A fitted model's guesses for possibly hypothetical materials

## Li$_2$TaCu$_4$Ag$_9$S$_{10}$ (space group #2)
ML-HSE06 with spin-orbit coupling results
estimated electronic band gap: 1.50 eV

## Cs8HBr4F3 (space group R-3m)
ML-HSE06 hybrid DFT results
estimated electronic band gap: 4.25 eV